- BaYAuSi3 (Fmmm): ML-PBEsol + spin-orbit coupling ρ(300 K) 60 μΩ cm
- tetragonal YCoMnO$_5$ (P4/mmm, tetragonal): ML-r²SCAN+U predicted band gap 0.50 eV
- AuZn(110)/SrMg$_2$N$_2$(10$\bar{1}$1): ML-r²SCAN+rVV10 (remark: this method failed a lab check) interfacial work of separation 1.18 J/m²
- a-Zr$_{0.9}$La$_{0.1}$O$_{1.42}$N$_{0.35}$ deposited on GaN: ML-r²SCAN with hybrid band edges (remark: a learned potential made the glass; this method failed a lab check) conduction band offset (Zr$_{0.9}$La$_{0.1}$O$_{1.42}$N$_{0.35}$ relative to GaN) 0.95 eV
- CaGa5Si3 (P4/nmm), (201) surface: ML-r²SCAN specific surface energy 0.67 J/m²
- monoclinic CdTeO$_4$ (P2/c, monoclinic): ML-HSEsol (remark: without LO-TO splitting) highest Γ-point phonon frequency 804 1/cm
- monoclinic Y$_4$Ru$_4$O$_{13}$ (P2/c, monoclinic), (110) facet: ML-r²SCAN specific surface energy 1.46 J/m²
- Sn2TeS (Pm), interstitial H: an ML model of the study of a defect (r²SCAN+rVV10, against HSE06's band edges) (remark: further charges may be stable) defect formation enthalpy at mid-gap E$_F$ under the growth conditions most favourable to the defect 1.38 eV
- Zn3(AsO4)2 (P21/c): ML-HSE06 high-frequency dielectric constant 3.06
- Mg3Fe2O6 (I4/mmm), (101) surface: ML-RPBE RPBE ΔE$_{ads}$(*H) -0.53 eV
- hexagonal YGaAl (P6$_3$/mmc, hexagonal): ML-GGA-PBEsol G-modulus 58 GPa
- Al2XeF10 (P-1), (100) surface: ML-r²SCAN+U+rVV10 specific surface energy 0.42 J/m²
- ZnTi4N3 (P63/mmc), neutral N vacancy, N-rich: ML-r²SCAN formation enthalpy 3.59 eV
- orthorhombic Re$_2$Mo (Fmmm, orthorhombic), (001) facet: ML-RPBE RPBE ΔE$_{ads}$(*H) -0.56 eV
- tetragonal Co$_2$Sn$_3$ (I4/mmm, tetragonal), tin–cobalt anti-site defect pair, charge: 0: ML-r²SCAN site-exchange energy for two neighboring atoms 2.48 eV
- monoclinic NaAgXeO$_2$ (P2$_1$/c, monoclinic), (100) facet, from the bulk band edges: ML-HSE06 IP 5.41 eV